Machine-learning estimates, not calculations

At the estimated r²SCAN+rVV10 level, Pt(001) bonded to ZnF2(110) (remark: this method failed a lab check: a work of adhesion's change between two substrates) shows an ideal work of separation of 0.63 J m-2.
At the estimated r²SCAN+rVV10 level, Pnma Ir3Si4(100) on Pnma Cr3C2(001) shows an ideal work of separation of 4.01 J m-2.
At the estimated r²SCAN+rVV10 level, trigonal SrMg2Sb2(0001)/tetragonal Cu2CdGeSe4(001) shows an ideal work of separation of 0.71 J m-2.
At the estimated r²SCAN+rVV10 level, hexagonal ZrB2(11-20)/hexagonal NbN(10-10) shows an ideal work of separation of 2.95 J m-2.
According to estimated r²SCAN+rVV10, tetragonal NbPd3(001)/cubic HoTe(100) has an ideal work of separation of 2.48 J m-2.
At the estimated r²SCAN+rVV10 level, hexagonal C(0001)/orthorhombic RuGa2(010) (remark: this method failed a lab check: work of separation) shows an ideal work of separation of 0.35 J m-2.
According to estimated r²SCAN+rVV10, P63/mmc YCuO2(11-20) on P42/mnm GeO2(110) has an ideal work of separation of 1.21 J m-2.
According to estimated r²SCAN+rVV10, Pm-3m SmRh(110) on P2/c YTaO4(001) (remark: this method failed a lab check: work of separation) has an ideal work of separation of 1.64 J m-2.